Neural-network predictions

With ML-r2SCAN, we obtain for a single Cs ↔ Ge site swap in V₂Cs₄GeO₉ (space group P1̄, no. 2) (charge: 0) an energy required to interchange two atoms on nearby lattice sites of 4.21 eV.
Calculations on tungsten tantalum oxide glass (Ta/(W+Ta) = 0.3) with ML-r2SCAN+rVV10 (remark: a learned potential made the glass) yield a density of 5.82 g/cm³.
With an ML model of the study of adsorption in HSE06+D4 (starting from r2SCAN's structures), we obtain for a (1 1 1)-oriented AlCu₂Si₃ surface (space group Pn3̄m, no. 224) an E_ads(H) from HSE06+D4 of -0.49 eV.
With ML-r2SCAN, we obtain for Al and Si on each other's sites in Si7Al (space group Fm-3m) (charge: 0) an energy required to interchange two atoms on nearby lattice sites of 0.03 eV.
With ML-RPBE, we obtain for a (2 1 1)-oriented Ga₆Nd surface (space group P4/nbm, no. 125) an adsorption energy of atomic hydrogen at the GGA-RPBE level of -0.03 eV.
With ML-r2SCAN+rVV10 with HSE06 band edges, we obtain for Ag (111)/α-In₂Se₃ monolayer (tetrahedral In down) (remark: this method failed a lab check) an electron injection barrier of 0.17 eV.
With ML-r2SCAN, we obtain for Al₂AuLa₈ (space group C2/m, no. 12) a predicted electronic band gap of 0.00 eV.
Calculations on S-Ge-Ga-Se glass (13 at.% Ge, 12 at.% Ga and 3 at.% Se, balance S) with ML-r2SCAN+D3 (remark: a learned potential made the glass) yield a predicted band gap excluding tail states of 1.88 eV.
Calculations on Fe₂LaSb₂ (space group I4/mmm, no. 139) with ML-r2SCAN, quasi-harmonic to first order yield a r²SCAN orientation-averaged coefficient of linear thermal expansion at 300 K of 13.5 ppm/K.
With ML-r2SCAN, we obtain for ordered Mg₀.₃₇₅Zn₀.₂₅Hg₀.₃₇₅S (space group P42₁2, no. 90) a static dielectric constant κ of 11.2.
With ML-r2SCAN+rVV10 with HSE06 band edges, we obtain for O_{S} in TiS₃ (space group P2₁/m, no. 11) (in the growth that favours it most) (remark: further charges may be stable) a formation energy (EF = Eg/2) of 1.24 eV.
Calculations on Ag(001) on ZrSi2(111) (C49 structure) with ML-r2SCAN+rVV10 (remark: this method failed a lab check) yield an interfacial work of separation of 1.86 J m⁻².
With ML-r2SCAN+rVV10, we obtain for V₂CTe₂ in bilayer form (remark: this method failed a lab check) a work of adhesion of 0.377 J m⁻².
Calculations on Cu2Sb on AlN(0001) with ML-r2SCAN with HSE06 band edges (remark: this method failed a lab check) yield an electron injection barrier of 2.13 eV.
Calculations on Au₂Mn₃Ru₂ (space group Cmmm, no. 65) with ML-r2SCAN yield a predicted electronic band gap of 0.00 eV.
Calculations on the junction between SrZrO₃ and PbSnO₃, coherently strained to (001)-oriented KTaO₃ with an ML model of a dielectric-dependent hybrid with spin–orbit coupling (remark: this method failed a lab check) yield a band offset CBM(PbSnO₃) − CBM(SrZrO₃) of -1.81 eV.
With ML-r2SCAN, we obtain for a (0 1 0)-oriented Al₃AsP₂ surface (space group Cmc2₁, no. 36) a r²SCAN adsorption energy of CO of -0.63 eV.
Calculations on Te-S-In-Se glass (10 at.% S, 8 at.% In and 5 at.% Se, balance Te) with ML-r2SCAN+rVV10 (remark: a learned potential made the glass) yield a density of 5.51 g/cm³.
With ML-HSE06 with spin–orbit coupling, we obtain for Zn0.9375Cd0.0625S0.375Te0.625/In0.3125Ga0.6875As0.8125P0.1875 on GaAs(110) (remark: this method failed a lab check) a band offset VBM(Zn₀.₉₃₇₅Cd₀.₀₆₂₅S₀.₃₇₅Te₀.₆₂₅) − VBM(In₀.₃₁₂₅Ga₀.₆₈₇₅As₀.₈₁₂₅P₀.₁₈₇₅) of -0.21 eV.
With ML-r2SCAN+rVV10, we obtain for the cubic TiC (100)/hexagonal InGaO₃ (0001) interface (remark: this method failed a lab check) an interfacial work of separation of 1.26 J m⁻².
Calculations on the junction between Si₀.₀₆₂₅Ge₀.₉₃₇₅ and Si, coherently strained to (001)-oriented Ge with ML-HSE06 with spin–orbit coupling (remark: this method failed a lab check) yield a band offset CBM(Si) − CBM(Si₀.₀₆₂₅Ge₀.₉₃₇₅) of -0.79 eV.
With ML-HSE06, we obtain for Cu₂Cs₃I₅ (space group Pnma, no. 62) a predicted electronic band gap of 3.81 eV.
Calculations on Ti₂SrO₅ (space group Pnma, no. 62) with ML-GW (G0W0@r2SCAN) yield a predicted electronic band gap of 5.28 eV.
Calculations on a-SiO₂/(Mg,Sn)Ox/a-HfO₂ (Mg:Sn = 50:50 in the interlayer) with ML-r2SCAN (remark: a learned potential made the glass; this method failed a lab check; the HfO2 is largely crystalline) yield a Vth shift of -0.164 V.
Calculations on tungsten silicon oxide glass (W₀.₇₉Si₀.₂₁O₂.₇₉) with ML-r2SCAN (remark: a learned potential made the glass) yield a static k value of 9.3.
Calculations on Ga₂HgTe₄ (space group I4̄, no. 82) with ML-HSE06 yield a high-frequency relative permittivity of 9.3.
With ML-r2SCAN+rVV10, we obtain for SnInAuTe₄ (space group C2, no. 5) a κL (avg., isotopically pure, 300 K, r2SCAN-BTE) of 1.05 W/m-K.
With ML-r2SCAN, we obtain for a (1 1 0)-oriented CaPt₃ surface (space group Pm3̄m, no. 221) a work function of 4.00 eV.
With ML-r2SCAN, we obtain for Pb₆Pd₃Cu₈Ga₄Y₃ (space group P4̄m2, no. 115) a predicted electronic band gap of 0.00 eV.
Calculations on HgCu₇LiS₁₄O₅₇ (space group P1̄, no. 2) with ML-r2SCAN+rVV10 yield a CBM effective mass of 12.8 m_0.
With ML-HSE06 with spin–orbit coupling, we obtain for the junction between In₀.₈₁₂₅Al₀.₁₈₇₅As and In₀.₂₅Al₀.₇₅As₀.₂₅Sb₀.₇₅, coherently strained to (001)-oriented InAs (remark: this method failed a lab check) a band offset VBM(In₀.₈₁₂₅Al₀.₁₈₇₅As) − VBM(In₀.₂₅Al₀.₇₅As₀.₂₅Sb₀.₇₅) of -0.28 eV.
With an ML model of the study of adsorption in HSE06 (starting from r2SCAN+rVV10's structures), we obtain for a (1 2 3)-oriented W₃V₂Nb₃ surface (space group Immm, no. 71) a CO adsorption energy (HSE06) of -2.72 eV.